Estimates, from a fitted model

# ML-estimated band gap [electron volts]; ML-estimated thermal conductivity [W/(m K)]; ML-estimated average volume per atom [Å³]; ML-estimated Debye temperature θ_D [K]; ML-estimated fusion temperature [kelvin]
Ba3MgSi2S8 = 3.9 1.07 25 260 1500
Y2SeO2 = 3.7 8.2 17.1 410 2300
Ni0.84Fe0.16O = 3.7 12.2 9.3 580 2000
Na2ZnSiSe4 = 3.0 0.85 24 220 1100
Cs2TaCuSe4 = 2.4 0.76 34 130 1100
Cu2Zn0.68Cd0.32SnS4 = 1.4 3.02 20 290 1200
ScGa(LaO3)2 = 5.0 3.76 12.7 480 2200
Pb0.78Ba0.22S = 1.4 0.70 28 200 1300
Sb2Se2.3S0.7 = 1.2 0.87 26 180 830
K2Te4Zn3 = 2.5 0.96 31 170 1100
Ba2Ni0.75Ca0.25O4 = 1.1 1.33 15.9 310 1600
KSeBr3 = 2.1 0.50 33 130 570
SrReF6 (R-3) = 3.3 1.27 13.6 260 900
NaSnP0.95As0.05 (P63mc) = 0.9 2.39 26 280 930
Mg0.3Zn0.7BiFO2 (Cmcm) = 3.2 1.28 13.6 300 1200
Cu3Pd0.02C0.25N0.75 = 1.3 2.95 12.7 320 1200
Hg(ON)2 = 3.1 1.54 15.9 160 500
LaTbO3 = 5.2 2.17 15.4 400 2500
BaCo2O4 = 1.2 3.88 13.6 340 1800
Pb0.63Sn0.37S (Pnma) = 1.0 0.55 25 200 1100
FeMoS4 = 1.1 5.3 19.6 280 1200
SrLi4Ga3S10As = 2.8 1.17 21 310 1100
Ba5Cd(Y2S5)3 = 2.9 1.15 26 280 1800
Li2Ti0.75Sn0.25TeO6 = 3.6 2.70 10.4 560 1300
RbGe5BO12 = 4.8 2.43 13.3 430 1400
Lu0.29Er0.71VO4 = 3.7 6.3 13.1 410 2000
K1.54ZnTi7O16 = 3.2 2.21 12.4 530 1700
CsEuPS3 = 2.0 0.98 29 190 1100
SrMg(MoO4)2 (I41/a) = 4.4 3.24 13.7 380 1600
TbNaSe2 (Fm-3m) = 3.0 2.59 26 250 1700
CaCeO3 = 3.9 4.51 14.6 450 2200
As0.1P1.9Pd = 0.57 11.0 16.7 420 1300